Neural-network predictions for materials that may not exist.

[ML-r2SCAN] orthorhombic SrCo2O4 [Fddd, No. 70], (010) facet: ionization energy = 3.50 eV
[ML-r2SCAN with HSE06's shift] amorphous Si36Hf34Al30 oxynitride with 15% N (remark: a learned potential made the glass; this method failed a lab check): predicted Tauc band gap = 4.86 eV
[ML-r2SCAN+rVV10 with HSE06 band edges] hexagonal Si3N4(10-10)/cubic CdTe(110) interface, lattice match 2: valence band offset ΔE_v (positive if lower in CdTe) = -1.39 eV
[ML-r2SCAN] iron-titanium-boron amorphous alloy (78 at.% Fe, 11 at.% Ti and 11 at.% B) (remark: a learned potential made the glass): dens. = 7.11 g/cc
[ML-r2SCAN+rVV10] a-Zr17.3Al15.2Ta2.8O64.6 (remark: a learned potential made the glass): formation energy per atom (E_form) = -3.43 eV atom⁻¹
[ML-r2SCAN] CsPdSe4 [P4/nbm]: r2SCAN-calculated ε_inf = 6.81
[ML-r2SCAN] orthorhombic BaCaCuH5 [Ama2, No. 40]: r2SCAN-calculated ε_inf = 4.80
[ML-HSE06] Ba2SbO4 [C2]: predicted band gap = 1.64 eV
[ML-HSE06] AgScSe2 [R3m]: predicted band gap = 1.73 eV
[ML-r2SCAN+rVV10] P63/mmc Ti3AlC2(0001) on Fd-3m Ca2Nb2O7(110) (remark: this method failed a lab check): ideal work of separation (W_sep) = 2.27 J/m²
[ML-r2SCAN+rVV10] a-In17.4Sn11.2Si7.6O63.8 (remark: a learned potential made the glass): formation energy per atom (E_form) = -2.03 eV atom⁻¹
[ML-HSE06+SOC] junction between Ge0.25Si0.75 and Ge0.4375Si0.5625, pseudomorphic on Si0.75Ge0.25(001) (remark: this method failed a lab check): valence band offset ΔE_v (positive if lower in Si0.5625Ge0.4375) = -0.18 eV